Estimates, from a fitted model

For each compound: ML-estimated Young's modulus [GPa]; ML-estimated highest zone-centre phonon frequency [cm⁻¹]
H7In6KPd4, 64 1074
NdAgGe, 122 199
Ga9S13 (C2/m), 69 410
CuSr2HgO4, 100 593
Fe2.79Ge1.21N0.95, 190 627
HfZr4Fe5, 164 262
Si5Nb6, 303 479
ErBa11Tb, 14.8 110
Sr8Sn2Se13, 50 240
Pt0.49Rh0.51, 289 198
CuBiSe2 (Pnma), 50.0 198
NiN0.1667Zn0.1633Mg0.0033C0.3333, 187 866
Ni3Al2Ge3O12, 242 879
Mo5P3, 308 472
Fe2Mg, 131 329
LaNi4.1Mn0.9, 126 283
TmPS4, 51 580
Hf0.68In0.32, 152 188
Al6Ta, 196 378
Zr2Fe2O7, 223 713
chromium diarsenide (P6/mmm), 190 318
Co23N6, 191 604
PrNi3C0.3996N0.0444, 131 519
Ti0.6Ta0.4B2, 600 887
DyBi0.25Pd0.75, 74 155
Sr2YSbO6, 187 743
Ti0.49Zr0.51B2, 546 838
HfZrTaTiNbO5, 251 629
TaAl2, 224 420
GeZr4N6, 275 740
Nb2.37Mn0.63, 148 269
BaFe1.93Mo0.07As2, 98 270